Machine-learning estimates, not calculations

Q: What does ML-estimated r2SCAN+rVV10 give for P6₃/m Nb₃S₄(11-20) deposited on Pm-3m LaPb₃(100)?
A: The work of separation is 1.25 J/m².

Task: estimate the ML-estimated r2SCAN+rVV10 result for R-3m Cs₂O(10-14) deposited on Pnma SrZnO₂(001).
Answer: work of separation 0.84 J/m²

Q: What does ML-estimated r2SCAN+rVV10 give for I4₁/a SrWO₄(001) deposited on Cmc2₁ Bi₂GeO₅(100)?
A: The work of separation is 1.08 J/m².

Q: What does ML-estimated r2SCAN+rVV10 give for Fm-3m TaN(100) on Pnnm Pd2B(010)?
A: The work of separation is 2.34 J/m².

Task: estimate the ML-estimated r2SCAN+rVV10 result for Fm-3m NdSe(100) deposited on Pbcn Rh₂S₃(010) (remark: this method failed a lab check: work of separation).
Answer: work of separation 1.9 J/m²

Q: What does ML-estimated r2SCAN+rVV10 give for P4/nmm LaCuOS(102) deposited on Pm-3m KZnF₃(110)?
A: The work of separation is 0.9 J/m².

Q: What does ML-estimated r2SCAN+rVV10 give for P4mm BaTiO3(110) on P-4m2 InGaAs2(112) [zincblende (110)]?
A: The work of separation is 1.14 J/m².

Task: estimate the ML-estimated r2SCAN+rVV10 result for P6₃mc InN(11-20) deposited on Fm-3m CsF(100).
Answer: work of separation 0.83 J/m²